# A fitted model's guesses for materials that may not exist (not simulated directly)

Task: estimate the ML-r2SCAN+rVV10 result for amorphous Zn72Si15W13 oxide (remark: a learned potential made the glass).
Answer: ΔE_f -2.0 eV per atom

Task: estimate the ML-r2SCAN+rVV10 result for amorphous In₃₈Se₆₂ (at.%) (remark: a learned potential made the glass).
Answer: ΔE_f -0.6 eV per atom